Task: estimate the ML-r2SCAN+U shifted to the HSE06 gap result for dinickel orthosilicate (Ni2SiO4) [Pnma].
Answer: birefringence in the long-wavelength limit 0.0235